Learned estimates of DFT results:

With ML-r2SCAN+rVV10 with HSE06 band edges, we obtain for C2/c GdNbO4(010) covered by Fddd TiGe2(010) (remark: this method failed a lab check; 4f levels left out) an E_c − E_F at the interface of 0.80 eV.
Calculations on the (011) surface of I2O5 in P21/c (from the bulk band edges) with ML-HSE yield a VBM depth below vacuum of 8.04 eV.